Machine-learning estimates (not first-principles results)

Calculations on Y₄ZnCu₂Al (P4/nmm) with ML-r2SCAN yield a C_abs/V of a small sphere in water (700–1350 nm) of 7.38 μm²/μm³. With ML-r2SCAN, we obtain for Zr₃Cu₂IrGe₃ (P6̄2m) a C_abs/V of a small sphere in water (700–1350 nm) of 4.04 μm²/μm³. With ML-r2SCAN, we obtain for AuIn₂Sn (Cm) a C_abs/V of a small sphere in water (700–1350 nm) of 2.13 μm²/μm³. Calculations on LaYSn₁₀Ru₂ (P4/mmm) with ML-r2SCAN yield a C_abs/V of a small sphere in water (700–1350 nm) of 3.67 μm²/μm³. Calculations on PrRh₂Zr₂C (P2/m) with ML-r2SCAN yield a C_abs/V of a small sphere in water (700–1350 nm) of 5.33 μm²/μm³. Calculations on Mg₂CuGa (P2₁/m) with ML-r2SCAN yield a C_abs/V of a small sphere in water (700–1350 nm) of 3.71 μm²/μm³. Calculations on Pt₆Pd (Cmcm) with ML-r2SCAN yield a C_abs/V of a small sphere in water (700–1350 nm) of 1.92 μm²/μm³. With ML-r2SCAN, we obtain for Rh₄Au₂P₇ (C2/m) a C_abs/V of a small sphere in water (700–1350 nm) of 4.27 μm²/μm³.